A fitted model's guesses (not calculations).

[ML-r2SCAN+rVV10] ZrTiS4 in bilayer form (remark: this method failed a lab check): separation work = 0.296 J/m²
[ML-HSE06 + spin-orbit coupling] In0.25Ga0.75As0.125P0.875/AlAs heterojunction, (001) orientation, at the in-plane lattice constant of GaAs (remark: this method failed a lab check): band offset CBM(AlAs) − CBM(In0.25Ga0.75As0.125P0.875) = -0.13 eV
[ML-r2SCAN+rVV10] LiSn2O3(OH)3 (Cm): bulk modulus B = 83 GPa
[ML-r2SCAN+rVV10] BaMnAsF (P4/nmm): modulus of rigidity = 33.9 GPa
[ML-r2SCAN+U and HSE06] Sb2Te3O8 (Imm2): low-frequency dielectric constant = 19.8
[ML-r2SCAN, from the Fermi surface] PaTe5 (Cmcm): directionally averaged Drude plasma energy = 2.44 eV
[ML-DFT-r2SCAN] YRhSi (Pnma): E_f = -1.10 eV/atom
[ML-r2SCAN+rVV10] Zr4CuC2 (Cmcm), (130) face: surface energy = 2.09 J/m²
[ML-r2SCAN+rVV10] 1L WS2 contacted by Mo(111): ideal work of separation (unrelaxed) = 1.58 J/m²
[ML-r2SCAN+rVV10] non-crystalline 51GeO2-41ZrO2-8SrO (mol%) (remark: a learned potential made the glass): density = 4.71 g/cm³
[ML-r2SCAN+rVV10 with HSE06 band edges] 1L PdS2 contacted by NiSi2(111) (remark: this method failed a lab check): Ec − EF at the interface = 0.69 eV
[ML-r2SCAN+rVV10 with HSE06 band edges] Pbam Pb3O4(100) on Ia-3 Mg3P2(110): band offset VBM(Pb3O4) − VBM(Mg3P2) = -0.62 eV
[ML-r2SCAN with HSE06 band edges] InGaP2(001) with a HfSn overlayer (remark: this method failed a lab check): Ec − EF at the interface = 0.74 eV
[ML-DFT-r2SCAN] PbWTe3 (Pnma), neutral Te vacancy, Te-rich: defect formation enthalpy ΔHf = 1.73 eV
[ML-r2SCAN+rVV10 with HSE06 band edges] SiC(110) (zinc blende type)–Ni(001) interface: Ec − EF at the interface = 0.72 eV
[ML-r2SCAN+rVV10 with HSE06 band edges] trigonal SrMg2As2(0001) on a tetragonal Sr4As2O(110) substrate: band offset VBM(SrMg2As2) − VBM(Sr4As2O) = -0.14 eV